Neural-network predictions for known or invented materials (not simulated directly)

| formula | space group | system | functional | remark | result |
|---|---|---|---|---|---|
| Zn₀.₁₈₇₅Mg₀.₈₁₂₅Se/Cd₀.₄₃₇₅Mg₀.₅₆₂₅S₀.₄₃₇₅Se₀.₅₆₂₅ on GaSb(110) | - | - | ML-HSE06+SOC | this method failed a lab check | band offset CBM(second layer) − CBM(first layer) -0.4 eV |
| In₀.₀₆₂₅Ga₀.₉₃₇₅Sb/In₀.₆₈₇₅Ga₀.₃₁₂₅As₀.₆₈₇₅Sb₀.₃₁₂₅ on GaAs(001) | - | - | ML-HSE06+SOC | this method failed a lab check | band offset CBM(second layer) − CBM(first layer) -0.5 eV |
| BaTeO₃ | No. 4 | - | ML-HSE06 | - | predicted band gap 4.6 eV |
| InSnS3 | P-31m | - | ML-r2SCAN+rVV10 | - | valence-band hole effective mass 1.0 m_e |
| NiPd₂Au₃Be₄(001) slab | No. 38 | - | an ML model of the study of adsorption in HSE06 (starting from r2SCAN's structures) | - | HSE06 ΔE_ads(H) -0.3 eV |
| CaSF | No. 64 | - | ML-r²SCAN | - | electronic dielectric constant 3.8 |
| Sr₂Pd₄InSn | No. 164 | - | ML-r²SCAN | - | plasma frequency 5.5 eV |
| BeSiSb₂(110) slab | No. 33 | from the bulk band edges | ML-r2SCAN+rVV10 | - | IP 4.6 eV |
| NaLuSe₂ | No. 166 | - | ML-r²SCAN | - | incompressibility 44 GPa |
| FePd | No. 74 | paired Pd-on-Fe and Fe-on-Pd antisites, charge: 0 | ML-r²SCAN | - | ΔE for site exchange of a nearby atom pair 0.3 eV |
| La₅Ir₁₉P₁₂ | No. 189 | - | ML-r²SCAN | - | enthalpy of formation -0.9 eV/atom |
| LiCuO | No. 139 | cadmium at the copper position | ML-r2SCAN with HSE06 band edges | further charges may be stable | (1+/0) donor level above the valence band 1.5 eV |
| TmCoMo | Pnma | (001) surface | ML-r²SCAN | - | electron work function 3.1 eV |
| AgIn2AsSe2 | I-4m2 | Gd on Ag's site | ML-r2SCAN+rVV10 with HSE06 band edges | further charges may be stable; 4f levels left out | (1+/0) donor level above the valence band 0.5 eV |
| In₄SnS₄(110) slab | No. 205 | from the bulk band edges | ML-HSE06 | - | IP 6.2 eV |
| SnSiSe₃ | No. 14 | - | ML-r2SCAN+rVV10 | - | me* 0.6 m_e |